Machine-learning estimates, not calculations

{"formula": "LuPd(100) on top of SmRh(100)", "xc": "estimated r2SCAN+rVV10", "work of separation [J/m^2]": 4.46}
{"formula": "Cu3Au(111)–CaCO3(10−14) interface", "xc": "estimated r2SCAN+rVV10", "remark": "this method failed a lab check: a work of adhesion's change between two substrates", "work of separation [J/m^2]": 0.64}
{"formula": "Pm-3m Ti3AlN(110) on Cmcm LaRh(111)", "xc": "estimated r2SCAN+rVV10", "work of separation [J/m^2]": 3.15}
{"formula": "P-3m1 Mg3Nb6O11(10-10) on R-3m LaCuO2(01-12)", "xc": "estimated r2SCAN+rVV10", "work of separation [J/m^2]": 1.89}
{"formula": "Y(0001)–Li2O(110) interface", "xc": "estimated r2SCAN+rVV10", "remark": "this method failed a lab check: a work of adhesion's change between two substrates", "work of separation [J/m^2]": 1.46}
{"formula": "Zr(0001) on top of Fe4N(111)", "xc": "estimated r2SCAN+rVV10", "work of separation [J/m^2]": 4.75}
{"formula": "Fd-3m LaPt2(111) on R-3c Zr3O(0001)", "xc": "estimated r2SCAN+rVV10", "work of separation [J/m^2]": 3.37}
{"formula": "Sb2Te3(0001) on top of hexagonal CdS(0001)B", "xc": "estimated r2SCAN+rVV10", "work of separation [J/m^2]": 0.39}
{"formula": "Nb2GaC(0001) on top of perovskite CaSnO3(100)", "xc": "estimated r2SCAN+rVV10", "remark": "this method failed a lab check: work of separation", "work of separation [J/m^2]": 3.84}
{"formula": "Ir(111)–W2C(111) interface", "xc": "estimated r2SCAN+rVV10", "remark": "this method has passed no lab check, and failed one on pairs that react", "work of separation [J/m^2]": 4.4}
{"formula": "Na(100) on top of wurtzite CuI(10-10)", "xc": "estimated r2SCAN+rVV10", "remark": "this method failed a lab check: work of separation", "work of separation [J/m^2]": 0.56}
{"formula": "I4/mcm Zr2Si(001) on Fm-3m CaO(100)", "xc": "estimated r2SCAN+rVV10", "remark": "this method failed a lab check: work of separation", "work of separation [J/m^2]": 1.36}
{"formula": "LaSb(100) on top of Bi12SiO20(100)", "xc": "estimated r2SCAN+rVV10", "remark": "this method failed a lab check: work of separation", "work of separation [J/m^2]": 1.27}
{"formula": "Ti2N(111) on top of NaBr(110)", "xc": "estimated r2SCAN+rVV10", "remark": "this method failed a lab check: work of separation", "work of separation [J/m^2]": 0.72}
{"formula": "Fddd TiSi2(111) on I4/mcm Ta5Ge3(110)", "xc": "estimated r2SCAN+rVV10", "work of separation [J/m^2]": 3.81}
{"formula": "P63/mmc Tm(0001) on P-62m TaN(10-11)", "xc": "estimated r2SCAN+rVV10", "work of separation [J/m^2]": 3.8}
{"formula": "P4/mmm NbIr(100) on F-43m BAs(110)", "xc": "estimated r2SCAN+rVV10", "remark": "this method failed a lab check: work of separation", "work of separation [J/m^2]": 3.57}
{"formula": "MgAl2C2(0001) on top of hexagonal BN(0001)", "xc": "estimated r2SCAN+rVV10", "work of separation [J/m^2]": 0.31}
{"formula": "Hf(0001)–La-terminated La2SiO5(010) interface", "xc": "estimated r2SCAN+rVV10", "remark": "this method failed a lab check: a work of adhesion's change between two substrates", "work of separation [J/m^2]": 1.86}
{"formula": "bcc W(110) on top of KErTe2(10-14)", "xc": "estimated r2SCAN+rVV10", "remark": "this method failed a lab check: work of separation", "work of separation [J/m^2]": 1.51}
{"formula": "Sr(001) on Y-ended YB2(0001) (aluminium diboride structure)", "xc": "estimated r2SCAN+rVV10", "remark": "this method has passed no lab check, and failed one on pairs that react", "work of separation [J/m^2]": 1.02}
{"formula": "tetragonal HfO2(001) on top of Gd3GaO6(110)", "xc": "estimated r2SCAN+rVV10", "work of separation [J/m^2]": 1.69}
{"formula": "Zr3Te(110) on top of CaHCl(001)", "xc": "estimated r2SCAN+rVV10", "remark": "this method failed a lab check: work of separation", "work of separation [J/m^2]": 0.58}
{"formula": "Y4C5(010) on top of hexagonal BN(0001)", "xc": "estimated r2SCAN+rVV10", "remark": "this method failed a lab check: work of separation", "work of separation [J/m^2]": 0.61}